Surrogate-model predictions

ML-predicted r2SCAN+rVV10 predicts that Cmc21 Sr2Nb2O7 (010) on a P213 ZrOS (100) substrate has a work of interfacial separation of 1.7 J/m².

ML-predicted r2SCAN+rVV10 predicts that I-4 Zr3Te (110) on a P4/nmm ThOS (001) substrate (remark: this method failed a lab check: work of separation) has a work of interfacial separation of 2.3 J/m².

ML-predicted r2SCAN+rVV10 predicts that Fm-3m Pd (110) on a C2/m Gd3BiO3 (100) substrate (remark: this method failed a lab check: work of separation) has a work of interfacial separation of 2.9 J/m².

ML-predicted r2SCAN+rVV10 gives Pm-3m SmRh (110) on a Pm-3m YB6 (110) substrate a work of interfacial separation of 3.1 J/m².

ML-predicted r2SCAN+rVV10 predicts that Fm-3m ScS (100) on an I-4 ZnAl2Te4 (100) substrate (remark: this method failed a lab check: work of separation) has a work of interfacial separation of 0.4 J/m².

ML-predicted r2SCAN+rVV10 gives Pm-3m TiIr3(100) on Pnma Sb2S3(100) (remark: this method failed a lab check: work of separation) a work of interfacial separation of 2.6 J/m².

ML-predicted r2SCAN+rVV10 predicts that Pm-3m SmRh (110) on a Fm-3m RbBr (100) substrate (remark: this method failed a lab check: work of separation) has a work of interfacial separation of 0.5 J/m².

ML-predicted r2SCAN+rVV10 gives Pd (001) on a fluorite-type CoSi2 (111) substrate (remark: this method has passed no lab check, and failed one on pairs that react) a work of separation (WoS) of 4.2 J/m².

ML-predicted r2SCAN+rVV10 predicts that I4/mmm Mn2Au (110) on a Fm-3m GeTe (111) substrate (remark: this method failed a lab check: work of separation) has a work of interfacial separation of 1.3 J/m².

ML-predicted r2SCAN+rVV10 gives P63/mmc Ti3Al(10-10) on P63/mmc Co(10-11) a work of interfacial separation of 4.8 J/m².

ML-predicted r2SCAN+rVV10 predicts that R-3m GeSb2Te4 (0001) on a P-3m1 SrMg2As2 (0001) substrate has a work of interfacial separation of 0.5 J/m².

ML-predicted r2SCAN+rVV10 predicts that Fm-3m MgO(100) on P-4m2 CdZnTe2(001) [zincblende (100)] has a work of interfacial separation of 0.4 J/m².

ML-predicted r2SCAN+rVV10 predicts that I4/mcm Ir3Si (001) on a F-43m ZnS (110) substrate (remark: this method failed a lab check: work of separation) has a work of interfacial separation of 1.8 J/m².

ML-predicted r2SCAN+rVV10 predicts that I4/mmm TaNi2 (110) on a Fd-3m YRh2 (111) substrate has a work of interfacial separation of 3.5 J/m².

ML-predicted r2SCAN+rVV10 predicts that P63/mmc PtSb (10-10) on an I-42d ZnSiAs2 (110) substrate (remark: this method failed a lab check: work of separation) has a work of interfacial separation of 1.3 J/m².

ML-predicted r2SCAN+rVV10 gives Pa-3 PdSb2(111) on P63/mmc Hf2S(0001) a work of interfacial separation of 3.4 J/m².